Learned estimates of DFT results for known or invented materials:

[ML-r²SCAN+U] P2O5 (Pmmn): static dielectric constant ε_0 = 5.93
[ML-r²SCAN and r²SCAN+rVV10] Ca2GaSi3Ag3Se12 (C2/c): static dielectric constant ε_0 = 12.4
[ML-r2SCAN meta-GGA] NaRbSeO4 (P63): static dielectric constant ε_0 = 5.63
[ML-r²SCAN and r²SCAN+rVV10] Hf2Ag4Hg2SeS9 (Pna21): static dielectric constant ε_0 = 13.8
[ML-r2SCAN meta-GGA] CrLaO4F (P-42m): static dielectric constant ε_0 = 9.8
[ML-r²SCAN+U] WMoO6 (P-1): static dielectric constant ε_0 = 61.0
[ML-r2SCAN meta-GGA] PdCaTeO6 (P312): static dielectric constant ε_0 = 9.7
[ML-r²SCAN+U and HSE06] BaFeSb2O8 (C2/m): static dielectric constant ε_0 = 13.1
[ML-r2SCAN meta-GGA] Pb2OClF (Cmme): static dielectric constant ε_0 = 24.2
[ML-r2SCAN meta-GGA] Sr30Ga2SiAs6Se22 (Pmma): static dielectric constant ε_0 = 14.4
[ML-r²SCANh] GeSeTe (I212121): static dielectric constant ε_0 = 10.9
[ML-r²SCAN+rVV10] Ca3Li2Ge2Te4Se2 (R-3m): static dielectric constant ε_0 = 55.8
[ML-r2SCAN meta-GGA] HfCu2Tl2S4 (P-1): static dielectric constant ε_0 = 30.7
[ML-r²SCAN and r²SCAN+rVV10] wadeite-type SnRb2Si3O9: static dielectric constant ε_0 = 6.6
[ML-r2SCAN meta-GGA] CdAg2Cl8 (P21/c): static dielectric constant ε_0 = 7.1
[ML-r2SCAN meta-GGA] Ba2Ca3AmPaTiO11 (P3m1): static dielectric constant ε_0 = 23.8
[ML-r²SCAN+U+rVV10, with HSE06's ε∞] PbZn2S3 (Pmmn): static dielectric constant ε_0 = 23.0
[ML-r2SCAN meta-GGA] YF3 (P6/mmm): static dielectric constant ε_0 = 9.5
[ML-r2SCAN meta-GGA] BaTaVO6 (P312): static dielectric constant ε_0 = 34.8
[ML-r2SCAN meta-GGA] OsY3O7 (C2221): static dielectric constant ε_0 = 23.2
[ML-r2SCAN meta-GGA] Lu2HfTaTiNbO12 (R-3): static dielectric constant ε_0 = 44.9
[ML-r²SCAN and HSE06] CuCaV2O7 (C2): static dielectric constant ε_0 = 11.0
[ML-r²SCAN and HSE06] CuMgGe2F12 (Cm): static dielectric constant ε_0 = 5.23
[ML-r²SCAN and HSE06] Nb6Sr5B3O23F3 (Pca21): static dielectric constant ε_0 = 27.0
[ML-r2SCAN meta-GGA] AlNaSi2O6 (P2/c): static dielectric constant ε_0 = 7.2
[ML-r²SCAN and r²SCAN+rVV10] YLi2RbCl6 (R32): static dielectric constant ε_0 = 6.8
[ML-r2SCAN meta-GGA] CaSiO3 (I41/a): static dielectric constant ε_0 = 8.6
[ML-r2SCAN meta-GGA] La2Rb2IN5 (P-1): static dielectric constant ε_0 = 14.2
[ML-r²SCAN and r²SCAN+rVV10] CaTe (P63mc): static dielectric constant ε_0 = 6.32
[ML-r²SCANh] PtNa3O4 (P2/c): static dielectric constant ε_0 = 11.6
[ML-r²SCANh] Lu2Bi4O9 (C2): static dielectric constant ε_0 = 31.4
[ML-r2SCAN meta-GGA] W2Hf3O12 (Pbcn): static dielectric constant ε_0 = 8.7